Surrogate-model predictions for materials that may not exist (not simulated directly):

ML-r2SCAN+rVV10 with HSE06 band edges run on P63/mmc InGaO3(0001) on P63mc GaN(11-20) finished: valence band step from GaN to InGaO3 = -1.40 eV
ML-r2SCAN+rVV10 with HSE06 band edges run on hexagonal GaN (11-20) on orthorhombic YAlO3 (100) finished: valence band step from YAlO3 to GaN = 2.12 eV
ML-r2SCAN+rVV10 with HSE06 band edges run on orthorhombic Ba3P4 (110) on tetragonal InPS4 (100) finished: valence band step from InPS4 to Ba3P4 = 1.85 eV
ML-r2SCAN+rVV10 with HSE06 band edges run on orthorhombic CaBr2 (110) on tetragonal Ca2ZnN2 (001) finished: valence band step from Ca2ZnN2 to CaBr2 = -4.78 eV
ML-r2SCAN+rVV10 with HSE06 band edges run on tetragonal InGaP2 (001) [zincblende (100)] on rhombohedral Ba3Nb2O8 (01-12) finished: valence band step from Ba3Nb2O8 to InGaP2 = 3.52 eV
ML-r2SCAN+rVV10 with HSE06 band edges run on P63/mmc LiNbO2(0001) on Pbca HfO2(001), fit 2 finished: valence band step from HfO2 to LiNbO2 = 5.28 eV
ML-r2SCAN+rVV10 with HSE06 band edges run on tetragonal SnO (001) on rhombohedral KErTe2 (10-11) (remark: 4f levels left out) finished: valence band step from KErTe2 to SnO = 0.57 eV
ML-r2SCAN+rVV10 with HSE06 band edges run on P42/nmc ZrO2(101) on Pnma CaH2(001) finished: valence band step from CaH2 to ZrO2 = -1.59 eV
ML-r2SCAN+rVV10 with HSE06 band edges run on scheelite-type CaZnF4 (001) on tetragonal BaSrTi2O6 (110) [perovskite (100)] finished: valence band step from BaSrTi2O6 to CaZnF4 = -2.72 eV
ML-r2SCAN+rVV10 with HSE06 band edges run on tetragonal ThOTe (001) on trigonal Si3N4 (10-10) finished: valence band step from Si3N4 to ThOTe = 0.76 eV
ML-r2SCAN+rVV10 with HSE06 band edges run on cubic MgSe2 (110) on tetragonal PtS (110) finished: valence band step from PtS to MgSe2 = -0.40 eV
ML-r2SCAN+rVV10 with HSE06 band edges run on cubic InP (110) on hexagonal InGaO3 (0001) finished: valence band step from InGaO3 to InP = 2.50 eV